Learned estimates of DFT results for known or invented materials

Within ML-HSE06 on a learned potential's paths, H migration by the vacancy mechanism in H5As3O10 [P-1] (charge: 2, path: the easiest) is found to have a migration barrier of 0.90 eV.

Within ML-HSE06 on a learned potential's paths, vacancy-mediated Ag self-diffusion in orthorhombic HgAgTeI [Pmma, orthorhombic] (ion charge: 1, path: the easiest) is found to have a migration barrier of 0.30 eV.

Within ML-r²SCAN on a learned potential's paths, vacancy-mediated Be self-diffusion in tetragonal BeMn2As2 [P42/nmc, tetragonal] (ion charge: 3, path: the easiest) is found to have a migration barrier of 1.12 eV.

Within ML-r²SCAN+rVV10 on a learned potential's paths, vacancy-mediated Th self-diffusion in rhombohedral Ga2Th3S2 [R-3m, rhombohedral] (path: the easiest) is found to have a migration barrier of 2.11 eV.